| formula | symmetry | functional | imaginary part of the dielectric constant at a wavelength of 633 nm |
|---|---|---|---|
| ordered Ba0.5Sr0.5Ca2Sn | P-3, #147 | ML-r2SCAN | 15.2 |
| yttrium iridium oxide (Y5IrO4) | I4/mmm, #139 | ML-r2SCAN | 4.3 |
| ordered Ba0.5Sr0.5ZnSi0.5Ge0.5 | P-6m2, #187 | ML-r2SCAN | 15.2 |
| Zr4RhCu | I422 | ML-r2SCAN | 21.0 |
| intermetallic Al2Au2Zn7 | C2/m, #12 | ML-r2SCAN | 33.8 |
| intermetallic LaSn6Ga2 | P4/mmm, #123 | ML-r2SCAN | 28.7 |
| barium palladium germanide (BaPd2Ge2) | I4/mmm, #139 | ML-r2SCAN | 11.1 |
| barium lanthanum silicide (BaLa2Si6) | P6/mmm, #191 | ML-r2SCAN | 11.7 |
| calcium palladium silicide (CaPd2Si2) | C2/m, #12 | ML-r2SCAN | 13.2 |
| Y5Mg12Zn10Ni3Pd2 | P-3m1, #164 | ML-r2SCAN | 14.0 |
| Sr3LuNi6Bi8 | R-3 | ML-r2SCAN | 15.6 |
| Ge6Mo5Sc | Immm, #71 | ML-r2SCAN | 21.2 |
| Pt3As2Ge2 | C2/m, #12 | ML-r2SCAN | 21.8 |
| intermetallic ScYPt2 | Amm2, #38 | ML-r2SCAN | 14.2 |
| intermetallic CaPtSn5 | P4/mmm, #123 | ML-r2SCAN | 26.2 |
| intermetallic ScTiRh | P4/nmm, #129 | ML-r2SCAN | 23.3 |
| intermetallic Bi3Nb5 | Pmm2, #25 | ML-r2SCAN | 25.9 |
| Th2Zn5Ge3Ru | Imm2, #44 | ML-r2SCAN | 26.1 |
| CaSnP4Au6 | Fm-3m, #225 | ML-r2SCAN | 16.9 |
| intermetallic LaHf12Mn | Fm-3c, #226 | ML-r2SCAN | 19.5 |
| Sr2AuSi3 | Pmm2 | ML-r2SCAN | 11.3 |
| magnesium zirconium sulfide (MgZr4S8) | C2/m, #12 | ML-r2SCAN | 0.4 |
| copper mercury tin selenide (Cu2HgSnSe4) | I-42m, #121 | ML-r2SCAN | 7.0 |
| barium niobium antimonide (BaNb2Sb2) | P-31m, #162 | ML-r2SCAN | 14.5 |
| Pa4Ni2S | C2/m | ML-r2SCAN | 23.8 |
| intermetallic MgCoIn5 | P4/mmm, #123 | ML-r2SCAN | 33.8 |
| Ca2Pd4InSn3 | P-4m2 | ML-r2SCAN | 9.6 |
| strontium copper silver silicide (SrCuAgSi2) | I-4m2, #119 | ML-r2SCAN | 7.9 |
| intermetallic Sc4Ir3Ag | Pmma, #51 | ML-r2SCAN | 12.8 |
| scandium zinc nitride (ScZnN2) | P-62m, #189 | ML-r2SCAN | 2.8 |
| intermetallic BaCu6La2 | P4/mmm, #123 | ML-r2SCAN | 12.4 |
| intermetallic CaGa4Cu7Pt7 | C2/m, #12 | ML-r2SCAN | 17.0 |